ML-r²SCAN+rVV10 gives non-crystalline Bi–Si–S (35 at.% Bi, 21 at.% Si and 44 at.% S) (remark: a learned potential made the glass) a formation energy of -0.37 eV/atom.